These calculated values have been blurred a little, so none is exact.

Approximate r²SCAN+rVV10 work of separation for P63/mmc MnAs(10-11) on Cmcm Zr3AlN(001): 2.78 J/m².
Estimated electron barrier for R-3m SrSn2As2(0001) on P63/m Si3N4(10-10) (remark: this method failed a lab check: a barrier's change between two metals on one substrate) (approximate r²SCAN+rVV10 with HSE06 band edges): 3.40 eV.
For a system consisting of the Fe-on-Ga or Fe-on-In substitutional defect at the interface of In$_{0.25}$Ga$_{0.75}$N on (0001) GaN (2.85·10¹⁴ at./cm²) (remark: a nearly equal site gives another shift), the approximate r2SCAN shift of the band offsets (In0.25Ga0.75N less GaN) is about -0.02 eV.
Entry for a pair made of Al-site Zr and O-site C in sapphire (alumina): approximate PBE0 transition level above valence band (0/-1) = about 4.88 eV.
The approximate HSE06 functional places the binding energy (positive if they attract) (between neutral defects) for a pair made of Si-site P and Si-site Be in 4H-silicon carbide at 3.0 eV.
With the approximate HSE06 functional, the migration barrier (in all three dimensions) for Be migration by the interstitial mechanism in Ge (Fd-3m, diamond-cubic, charge +2) works out to about 0.22 eV.
The migration barrier (in all three dimensions) that approximate HSE06 assigns to vanadium diffusing interstitially in rhombohedral yttrium oxyfluoride (#166, charge state +2, unpaired electrons: 3) (remark: r2SCAN's barrier changed by +0.32 eV from the smaller supercell to the larger, so it may not be converged in the cell's size; In r2SCAN the search met a form with two or more host atoms on other elements' sites, 3.3 eV under the path's top) is about 4.1 eV.
Within the approximate r²SCAN (VASP, relaxed) approximation, the segregation energy from the bulk for the Se-doped a-Ti$_{0.33}$(Si,Ge)0.67/Si$_{0.5}$Ge$_{0.5}$ contact (sample 4, dopant on Ge site 4 in plane 5, with 3 Ge and 1 Si neighbors) takes the value -0.22 eV.
Turning to Ga on Zn's site next to Li on Zn's site in InGaZnO4 (P2/m, an ordered alloy), the approximate HSE06 binding energy (positive if they attract) (between neutral defects) amounts to about 2.6 eV.
What does approximate HSE06 give for the segregation energy (from the interior of GaN) of substitutional Se on the N site at the In$_{0.25}$Ga$_{0.75}$N/GaN(0001) interface (2.85·10¹⁴ at./cm²)? about -0.48 eV.
The value we adopt for the approximate r²SCAN+rVV10 with HSE06 band edges conduction offset (film less substrate) of the I4$_{1}$/amd hafnium silicate (101)/Fm-3m lithium antimonide (110) interface is about 1.32 eV.
Here the upper bound on the migration barrier (in all three dimensions) for Co diffusing interstitially in bulk 2H-tungsten diselenide (#194, charge state 0, unpaired electrons: 1) (remark: At the lowest form or the saddle a carrier is only weakly bound, and spreads over much of the supercell) is given by approximate r2SCAN as about 1.5 eV.
The approximate r²SCAN+rVV10 with HSE06 band edges value of the electron barrier for Pnma nickel monosilicide (001) on top of R-3m barium hexafluoronickelate(IV) (11-20) (remark: this method failed a lab check: a barrier's change between two metals on one substrate) is about 1.0 eV.
Density functional theory with approximate HSE06 puts the energy relative to the main interface site (in place of Ga, in the second atomic layer of GaSb) for Mn in place of Ga at the interface of InAs on GaSb(001) (1.33×10¹⁴ per cm²) at about 0.0 eV.
Modelling vacancy-assisted diffusion of substitutional Co on Ti sites in hcp titanium (#194) (remark: The search reached its limit of time before it had tried every likely hop, so a lower path is likelier than usual) with approximate r2SCAN, one finds that the solute-vacancy binding energy (positive if they attract) is 0.29 eV.
According to approximate r2SCAN, the migration barrier (in all three dimensions) for F diffusing interstitially in fcc rhodium (#225) equals about 0.75 eV.
